Estimated by a model fitted to DFT

Q: What does ML-estimated r2SCAN+rVV10 give for P-3m1 Ta2C(01-11) on I4/mcm Nb5Ge3(211)?
A: The work of separation is 3.52 J/m².

Task: estimate the ML-estimated r2SCAN+rVV10 result for a cubic LaS (100)/hexagonal InN (10-10) junction (remark: this method failed a lab check: work of separation).
Answer: work of separation 1.66 J/m²

Task: estimate the ML-estimated r2SCAN+rVV10 result for a Pt (001)/W2C (101) stack (remark: this method has passed no lab check, and failed one on pairs that react).
Answer: work of separation 4.91 J/m²

Task: estimate the ML-estimated r2SCAN+rVV10 result for a cubic SiC2N4 (100)/half-Heusler YPtSb (100) junction.
Answer: work of separation 1.86 J/m²

Q: What does ML-estimated r2SCAN+rVV10 give for a trigonal PtSe2 (0001)/orthorhombic NdGaO3 (110) junction (remark: this method failed a lab check: work of separation)?
A: The work of separation is 0.46 J/m².

Task: estimate the ML-estimated r2SCAN+rVV10 result for a cubic Fe (110)/hexagonal Ni3N (0001) junction.
Answer: work of separation 4.93 J/m²

Task: estimate the ML-estimated r2SCAN+rVV10 result for a D022 NbGa3 (101)/orthorhombic W2C (010) junction.
Answer: work of separation 4.17 J/m²

Q: What does ML-estimated r2SCAN+rVV10 give for a MoSi2-type TaNi2 (001)/cubic Mo3Ge (100) junction?
A: The work of separation is 4.74 J/m².

Q: What does ML-estimated r2SCAN+rVV10 give for Fm-3m YP(100) on I-42d CuInS2(110) (remark: this method failed a lab check: work of separation)?
A: The work of separation is 0.69 J/m².

Q: What does ML-estimated r2SCAN+rVV10 give for a RuAl (110)/Ta-terminated ε-TaN-type TaN (0001) stack (remark: this method has passed no lab check, and failed one on pairs that react)?
A: The work of separation is 5.43 J/m².

Task: estimate the ML-estimated r2SCAN+rVV10 result for I4/mcm TlInSe2(110) on Pnma LaGaO3(100).
Answer: work of separation 1.01 J/m²

Task: estimate the ML-estimated r2SCAN+rVV10 result for an orthorhombic NbB (001)/rhombohedral RbNdS2 (10-14) junction (remark: this method failed a lab check: work of separation).
Answer: work of separation 1.08 J/m²

Task: estimate the ML-estimated r2SCAN+rVV10 result for a tetragonal Zr2Ni (101)/tetragonal SrGa4 (103) junction.
Answer: work of separation 2.67 J/m²

Task: estimate the ML-estimated r2SCAN+rVV10 result for an InSe (0001) [P-6m2]/tetragonal Ba2HfS4 (001) junction.
Answer: work of separation 0.3 J/m²

Q: What does ML-estimated r2SCAN+rVV10 give for Fm-3m Na2Se(111) on F-43m ZnTe(110)?
A: The work of separation is 0.22 J/m².

Q: What does ML-estimated r2SCAN+rVV10 give for Fm-3m ScS(100) on R-3m PdCoO2(01-15)?
A: The work of separation is 3.19 J/m².